# ML estimates (not calculations)

We ran ML-r²SCAN on Co1 Rh1 Ti6 Zn4 (I4_1/acd) and found that its interband ε2 (1.25 eV) is 34.5.
When Ba1 La3 Sr3 (Cmcm) is calculated with ML-r²SCAN, the interband ε2 (1.25 eV) is 25.9.
When Au9 Ba1 Ir3 (C2/m) is calculated with ML-r²SCAN, the interband ε2 (1.25 eV) is 31.1.
When Al1 Co1 Ru1 Y1 (F-43m) is calculated with ML-r²SCAN, the interband ε2 (1.25 eV) is 32.4.
When Co1 Fe2 Si2 (I4/mmm) is calculated with ML-r²SCAN, the interband ε2 (1.25 eV) is 25.2.
When Ca2Pd2Si (C2/c) is calculated with ML-r²SCAN+rVV10, the interband ε2 (1.25 eV) is 23.7.
We ran ML-r²SCAN on Al4 Ba1 Pd6 (Pna2_1) and found that its interband ε2 (1.25 eV) is 30.4.
When Au1 Ge2 La1 Sn1 (R-3m) is calculated with ML-r²SCAN, the interband ε2 (1.25 eV) is 35.4.
When Ba1 Ge1 Mn3 (I4/mcm) is calculated with ML-r²SCAN, the interband ε2 (1.25 eV) is 16.8.
When Ca2 Cu1 Ge4 Pt3 (P-4m2) is calculated with ML-r²SCAN, the interband ε2 (1.25 eV) is 26.6.
When B16 Hf1 Nb2 V6 Zr3 (P-3m1) is calculated with ML-r²SCAN, the interband ε2 (1.25 eV) is 32.4.
We ran ML-r²SCAN on Bi1 Pt3 Tl1 (R-3) and found that its interband ε2 (1.25 eV) is 34.3.
We ran ML-r²SCAN on Ho2 Ni3 Si2 (Pbam) and found that its interband ε2 (1.25 eV) is 27.2.
We ran ML-r²SCAN on B2 Fe1 Mo4 Sn1 (P-6m2) and found that its interband ε2 (1.25 eV) is 36.1.
We ran ML-r²SCAN on Ga9 Sc2 Y1 (P4/mmm) and found that its interband ε2 (1.25 eV) is 28.8.
We ran ML-r²SCAN on Be22 W1 (Fd-3m) and found that its interband ε2 (1.25 eV) is 31.1.
We ran ML-r²SCAN on Ba2InPbP (P21/m) and found that its interband ε2 (1.25 eV) is 13.1.
When Ca7 N2 Pb3 (Cmmm) is calculated with ML-r²SCAN, the interband ε2 (1.25 eV) is 7.3.
When NbVAg (Cmme) is calculated with ML-r²SCAN, the interband ε2 (1.25 eV) is 41.9.
When As1 Ga1 Ir1 La1 Pd1 (P4/nmm) is calculated with ML-r²SCAN, the interband ε2 (1.25 eV) is 21.1.
We ran ML-r²SCAN on Cd4 Ni18 Sb1 Sc3 (I4/mmm) and found that its interband ε2 (1.25 eV) is 39.2.
We ran ML-r²SCAN on Ag4 La5 Mg4 (I4/m) and found that its interband ε2 (1.25 eV) is 30.5.
When Cu2SiGa8 (Fm-3m) is calculated with ML-r²SCAN, the interband ε2 (1.25 eV) is 63.
When C3 Ru1 Sr1 (P2/m) is calculated with ML-r²SCAN, the interband ε2 (1.25 eV) is 10.0.
When Ru2 Sn1 (Fd-3m) is calculated with ML-r²SCAN, the interband ε2 (1.25 eV) is 50.2.
When Al1 Sb3 Sr2 (Cm) is calculated with ML-r²SCAN, the interband ε2 (1.25 eV) is 8.1.
We ran ML-r²SCAN on Au2 Pt1 Zn6 (P-31m) and found that its interband ε2 (1.25 eV) is 28.5.
When ScPdB4 (Pmmm) is calculated with ML-r²SCAN, the interband ε2 (1.25 eV) is 19.3.
When Al1 Cd1 Sr6 (I4/mmm) is calculated with ML-r²SCAN, the interband ε2 (1.25 eV) is 17.7.
When Ca1 Ge1 Ti1 Yb3 (P-6m2) is calculated with ML-r²SCAN, the interband ε2 (1.25 eV) is 23.9.
We ran ML-r²SCAN+rVV10 on Nd3 O2 Sr6 (I4/mmm) and found that its interband ε2 (1.25 eV) is 16.2.
When Hf5Sc11P12N4 (P3m1) is calculated with ML-r²SCAN, the interband ε2 (1.25 eV) is 10.2.